Estimates, from a fitted model

# ML-estimated formation enthalpy [eV/atom]; ML-estimated shear modulus [GPa]
Ni-Bi compound Ni3Bi2, -0.02 34
Ga-Pd compound Ga4Pd, -0.33 39
Ir2AgBr5O, -0.45 12
Lu-Fe compound Lu2Fe, -0.10 25
sodium telluride Na2Te3, -0.62 8
strontium arsenide Sr3As14, -0.47 16
Co-Au compound Co3Au, 0.07 64
hafnium lithium oxide HfLi2O3, -3.1 70
Ce-Ga compound Ce3Ga, -0.39 21
Cu3P2Br16, -0.43 5.5
Bi4Ge2.1Si0.9O12, -1.8 42
YGeS4 [P21/c], -1.2 24
YSb2Sn, -0.67 29
Ca-Al compound Ca3Al8, -0.28 40
Cu2AsSe4, -0.14 15
PCu, -0.13 45
lithium dysprosium sulfide LiDyS2, -2.1 32
AgBa2I5, -1.7 10
MnTeO3 [R-3], -1.5 28
nickel antimonide Ni0.8Sb0.2, -0.17 58
potassium silver telluride KAg9Te5, -0.23 12
LiS3, -0.59 13
La-Sn compound La5Sn3, -0.79 27
cadmium copper bromide CdCuBr4, -0.78 9